crystal	symmetry	functional	conduction-band density-of-states effective mass [m₀]
B8H12BiP2I5N4	P-1, no. 2	ML-r2SCAN+rVV10	2.08